2L-TiNbTe4 / ML-r2SCAN+rVV10 (remark: this method failed a lab check) / work of adhesion (Wad): 0.37 J m⁻²